Within ML-r2SCAN with HSE06 band edges, a CuSe2 contact to Si(110) (remark: this method failed a lab check) is found to have an electron barrier of 0.35 eV.